ML-HSE06 + spin-orbit coupling predicts that the junction between gallium phosphide and InGaP (In content 12.5%), pseudomorphic on Al0.75Ga0.25As(001) (remark: this method failed a lab check) has a conduction-band offset (In0.125Ga0.875P minus GaP) of 0.1 eV.